Read every value below as a machine-learned estimate of what the stated method would give, not as a calculation or measurement. Some random noise has been added.

Method: ML-HSE06; property: binding energy (neutral pair relative to its separate neutral parts, positive if bound); structure: one Ni atom in an interstitial position and a single Pt interstitial on neighbouring sites in silicon; value: 1.3 eV.
For an interstitial C atom paired with Fe occupying one Si site at nearest-neighbour distance in SiGe, the ML-HSE06 association energy (energy released on pairing, with all species neutral) is about 2.1 eV.
At the ML-HSE06 level, the trapping energy (energy released when the neutral cluster binds one more neutral interstitial) for the Zn2V cluster in germanium with the Ta_i defect attached is 2.82 eV.
Estimated binding energy (separated minus paired, all defects neutral) for an extra Fe atom between lattice sites adjacent to substitutional Ta on the Ge site in Ge (Fd-3m) (ML-HSE06): 2.10 eV.
For a pair of adjacent defects in silicon comprising the Zr interstitial and the Mo_Si substitutional defect, the binding energy (neutral pair relative to its separate neutral parts, positive if bound) at the ML-HSE06 level of theory is about 2.4 eV.
System: Mo at an interstitial site added to the dopant-decorated vacancy PV in silicon; functional: ML-HSE06; attachment energy (one extra neutral interstitial joining a neutral cluster, positive if bound): 3.48 eV.
The ML-HSE06 data give the pair binding energy for a single Ni atom replacing Si paired with Ca on the Si sublattice at nearest-neighbour distance in silicon (remark: all defects neutral) as 2.0 eV.
Modelling a single BeNV defect in Ge with ML-HSE06, one finds that the total complex binding energy (summed formation energies of the neutral constituents minus that of the neutral cluster) is 2.13 eV.
In the case of the nearest-neighbour pair of the Sn_Si substitutional defect and interstitial Nb in SiGe, ordered as zinc blende (the real alloy is random), the pair binding energy (energy of the isolated neutral defects minus that of the neutral pair) from ML-HSE06 is about 0.02 eV.
In the ML-HSE06 description of the complex formed when the Ag_i defect joins the vacancy-dopant cluster N4V in Ge, the interstitial trapping energy (energy before capture minus energy after, neutral charge states throughout) is 2.4 eV.
Going by ML-HSE06, the binding energy (energy released when two neutral defects form a neutral pair) for the nearest-neighbour configuration of the Fe-on-Ge substitution and an extra Co atom between lattice sites in Ge should be 1.4 eV.
For a single S atom replacing Si and substitutional Ni on the Si site on neighbouring sites in SiGe, ordered as zinc blende (the real alloy is random), we find the ML-HSE06 complex binding energy (sum of the two neutral formation energies minus that of the neutral pair) to be 1.6 eV.
Using ML-HSE06, we find that the pair dissociation energy (energy needed to split the neutral pair into isolated neutral defects) for a defect pair in SiGe with one Li atom in place of a host Si atom next to a vacancy left by a missing Si atom is 1.92 eV.
